| crystal | space group | method | remark | result |
|---|---|---|---|---|
| Li₆Al₃Cr₄SiB₅ | #12 | ML-r2SCAN | - | bulk modulus B 74 GPa |
| a-ZrO₂ with a Sb₃Ti metal gate | - | ML-r2SCAN | a learned potential made the glass; this method failed a lab check | effective work function (EWF) 4.30 eV |
| Pnma ScAlO3(100) on Fm-3m HfO2(111) | - | ML-r2SCAN+rVV10 with HSE06 band edges | - | valence-band offset (ScAlO₃ minus HfO₂) -0.66 eV |
| titanium zirconium oxynitride glass (Ti₀.₉Zr₀.₁O₀.₈N₀.₈) | - | ML-r2SCAN+rVV10 | a learned potential made the glass | mass density ρ_m 4.37 g/cm^3 |
| BL TaRuTe₂ | - | ML-r2SCAN+rVV10 | this method failed a lab check | interlayer separation energy 0.383 J m-2 |
| PbZrGeO5 | C2/c | ML-HSE06 | - | estimated bandgap energy 4.36 eV |
| amorphous SiO2/HfO2 with an oxide layer of 75% Th and 25% La | - | ML-r2SCAN | a learned potential made the glass; this method failed a lab check; the HfO2 is largely crystalline | shift in threshold voltage -0.457 V |
| Cd5TeS4 | P3m1 | ML-r2SCAN+rVV10 | - | lattice contribution to the thermal conductivity at 300 K (directional average, single isotope per element, r2SCAN + BTE) 3.9 W/(m K) |